Task: estimate the ML-r²SCAN with HSE06 band edges result for the Cd2SeTe (001)–PtTe interface (remark: this method failed a lab check).
Answer: electron injection barrier 0.38 eV

Task: estimate the ML-r²SCAN with HSE06 band edges result for the GaAs (001)–LuB2 interface (remark: this method failed a lab check).
Answer: electron injection barrier 0.36 eV

Q: What does ML-r²SCAN with HSE06 band edges give for the AlN (10-10)–LuSi interface (remark: this method failed a lab check)?
A: The electron injection barrier is 2.49 eV.

Q: What does ML-r²SCAN with HSE06 band edges give for the GaN (0001)–PtSi interface (remark: this method failed a lab check)?
A: The electron injection barrier is 1.06 eV.

Q: What does ML-r²SCAN with HSE06 band edges give for HfRh3 on N-terminated diamond(110) (remark: this method failed a lab check)?
A: The electron injection barrier is 2.61 eV.

Task: estimate the ML-r²SCAN with HSE06 band edges result for the AlGaN2 (0001)–ScPd interface (remark: this method failed a lab check).
Answer: electron injection barrier 1.54 eV

Q: What does ML-r²SCAN with HSE06 band edges give for RhPb2 on GaAs(001) (remark: this method failed a lab check)?
A: The electron injection barrier is 0.75 eV.

Q: What does ML-r²SCAN with HSE06 band edges give for CrB on SiGe(110) (remark: this method failed a lab check)?
A: The electron injection barrier is 0.62 eV.

Task: estimate the ML-r²SCAN with HSE06 band edges result for PtGe on ZnSe(110) (remark: this method failed a lab check).
Answer: electron injection barrier 1.10 eV

Task: estimate the ML-r²SCAN with HSE06 band edges result for the GaN (0001)–ScNiGa2 interface (remark: this method failed a lab check).
Answer: electron injection barrier 0.95 eV

Task: estimate the ML-r²SCAN with HSE06 band edges result for the AlGaN2 (0001)–ZrN interface (remark: this method failed a lab check).
Answer: electron injection barrier 1.83 eV

Task: estimate the ML-r²SCAN with HSE06 band edges result for the ZnO (000-1)–HfGe interface (remark: this method failed a lab check).
Answer: electron injection barrier 0.19 eV

Task: estimate the ML-r²SCAN with HSE06 band edges result for the Si (111)–TiSb2 interface (remark: this method failed a lab check).
Answer: electron injection barrier 0.42 eV

Task: estimate the ML-r²SCAN with HSE06 band edges result for the Si (111)–Ti3SiC2 interface, with segregated Sb (remark: this method failed a lab check).
Answer: electron injection barrier 0.27 eV

Task: estimate the ML-r²SCAN with HSE06 band edges result for the GaN (000-1)–Hf5Si3 interface (remark: this method failed a lab check).
Answer: electron injection barrier 0.70 eV

Task: estimate the ML-r²SCAN with HSE06 band edges result for the GaN (000-1)–ScZn interface (remark: this method failed a lab check).
Answer: electron injection barrier 0.35 eV

Q: What does ML-r²SCAN with HSE06 band edges give for the AlGaN2 (000-1)–YPt3 interface (remark: this method failed a lab check)?
A: The electron injection barrier is 2.40 eV.

Q: What does ML-r²SCAN with HSE06 band edges give for the GaAs (110)–Hf5Ga3 interface (remark: this method failed a lab check)?
A: The electron injection barrier is 0.45 eV.

Q: What does ML-r²SCAN with HSE06 band edges give for the InP (001)–LaPd5 interface (remark: this method failed a lab check)?
A: The electron injection barrier is 0.29 eV.

Task: estimate the ML-r²SCAN with HSE06 band edges result for the Ge (110)–TaV2 interface (remark: this method failed a lab check).
Answer: electron injection barrier 0.57 eV

Q: What does ML-r²SCAN with HSE06 band edges give for the Si (001)–RhIn interface, with segregated Bi (remark: this method failed a lab check)?
A: The electron injection barrier is 0.54 eV.

Q: What does ML-r²SCAN with HSE06 band edges give for PdSn4 on ZnO(10-10) (remark: this method failed a lab check)?
A: The electron injection barrier is -0.06 eV.

Q: What does ML-r²SCAN with HSE06 band edges give for the AlSb (001)–HfRu interface (remark: this method failed a lab check)?
A: The electron injection barrier is 1.02 eV.

Q: What does ML-r²SCAN with HSE06 band edges give for the BeTe (110)–TiSb interface (remark: this method failed a lab check)?
A: The electron injection barrier is 1.58 eV.